# Output of a DFT surrogate for materials that may not exist (not simulated directly)

We ran ML-DFT-r2SCAN on CuCrO3F2 (space group P21/c) (remark: without LO-TO splitting) and found that its highest zone-center phonon frequency is 990 cm⁻¹.

When ordered Cr₂Se₀.₅S₂.₅ (space group C2, #5) is calculated with ML-r²SCAN+rVV10 (remark: without LO-TO splitting), the highest zone-center phonon frequency is 367 cm⁻¹.

We ran ML-DFT-r2SCAN on CuAlOS (space group I212121) (remark: without LO-TO splitting) and found that its highest zone-center phonon frequency is 694 cm⁻¹.

We ran ML-r²SCAN+rVV10 on Mn3 S1 Se2 (space group Pmmn, #59) (remark: without LO-TO splitting) and found that its highest zone-center phonon frequency is 294 cm⁻¹.

We ran ML-DFT-r2SCAN on Se12 V1 Y6 (space group R-3, #148) (remark: without LO-TO splitting) and found that its highest zone-center phonon frequency is 255 cm⁻¹.

We ran ML-r²SCAN+rVV10 on Ag3 Cr1 Cu1 F19 Hf2 (space group Pmn2₁, #31) (remark: without LO-TO splitting) and found that its highest zone-center phonon frequency is 673 cm⁻¹.

We ran ML-PBEsol+U on Ba1 Mg10 O9 Se4 Si1 (space group Pmmm, #47) (remark: without LO-TO splitting) and found that its highest zone-center phonon frequency is 835 cm⁻¹.

We ran ML-DFT-r2SCAN on ZrTaGa4 (space group Pmmm) (remark: without LO-TO splitting) and found that its highest zone-center phonon frequency is 261 cm⁻¹.

When Ca2 O5 (space group P2₁, #4) is calculated with ML-DFT-r2SCAN (remark: without LO-TO splitting), the highest zone-center phonon frequency is 1047 cm⁻¹.

We ran ML-DFT-r2SCAN on ordered Cd₀.₂Zn₀.₈Se (space group I-4m2, #119) (remark: without LO-TO splitting) and found that its highest zone-center phonon frequency is 235 cm⁻¹.

We ran ML-r²SCAN+rVV10 on Mn2Cd6Se3S5 (space group P3m1) (remark: without LO-TO splitting) and found that its highest zone-center phonon frequency is 305 cm⁻¹.

We ran ML-DFT-r2SCAN on Ca3 Ga2 O14 Si4 (space group R3m, #160) (remark: without LO-TO splitting) and found that its highest zone-center phonon frequency is 1087 cm⁻¹.